Values estimated by a neural network for real and hypothetical materials (not first-principles results):

[ML-r2SCAN meta-GGA] AgI3O8 (Pnc2): effective hole mass = 7 m0